Estimates for ideal, clean interfaces

Task: estimate the ML-r2SCAN+rVV10 result for the trigonal TiTe₂ (0001)/palmierite-type Ba₃V₂O₈ (0001) interface (remark: this method failed a lab check: work of separation).
Answer: work of separation 0.26 J/m²